Machine-learning estimates, not calculations

estimated r2SCAN+rVV10 predicts that Co(0001) on WSi2(110) (molybdenum disilicide structure) (remark: this method has passed no lab check, and failed one on pairs that react) has a work of separation of 4.25 J/m². estimated r2SCAN+rVV10 predicts that the PdGa(100) (P2₁3)/Nb₂Se(001) (C2/m) interface has a work of separation of 1.44 J/m².